None of the values below was calculated or measured; each is a machine-learned estimate of what the named method would yield. Some random noise has been added.

The predicted impurity-modified work of separation for a film of Rh(111) on monoclinic tungsten trioxide-type WO3(010) with a sheet density of 8.1e14 Mg atoms per cm² at the interface (remark: this method failed a lab check: a work of adhesion's change between two substrates), using ML-estimated r2SCAN+rVV10, is 2.10 J/m².
Applied to the Pd(001)-on-rutile-type RuO2(100) interface carrying an amount of O equivalent to 0.91 ML (remark: not checked against measurements), ML-estimated r2SCAN gives the work of adhesion (energy per area to part the interface into relaxed surfaces, leaving the impurity where the energy is lower) as 1.1 J/m2.
ML-estimated r2SCAN | an overlayer of Cu(111) on lithium niobate-type LiNbO3(11-20) with O at a dose of 3.7e14 cm^-2 at the buried interface (remark: not checked against measurements) | interfacial work of separation | about 1.4 J/m2
According to ML-estimated r2SCAN+rVV10, the interfacial work of separation (both surfaces relaxed, impurity retained by the one that binds it more strongly) for the Ca(111)-on-Ti-ended 211 MAX-type Ti2AlC(0001) interface carrying 12.4 atoms of O per square nanometre (remark: this method has passed no lab check, and failed one on pairs that react) equals 2.84 J/m2.
Within ML-estimated r2SCAN+rVV10, the work of separation (relaxed separated slabs minus the joined interface, per unit area, with the impurity on its preferred side) for the Sb(0001)/Ta-ended Ta2N(10-11) (ε-Fe2N structure) junction incorporating F impurities at 8.5e14 cm⁻² (remark: this method has passed no lab check, and failed one on pairs that react) comes to 0.5 J/m².
Using ML-estimated r2SCAN, we find that the relaxed separation energy per unit area for Ta(110) on rock salt-type HfC(001) with 8.4 atoms/nm² of C where the two meet (remark: not checked against measurements) is about 3.03 J/m2.
